# Predictions of a model fitted to DFT for possibly hypothetical materials (not first-principles results)

compound; symmetry; functional; plasma frequency [eV]
Ca2NiGa3; #8; ML-DFT-r2SCAN; 3.81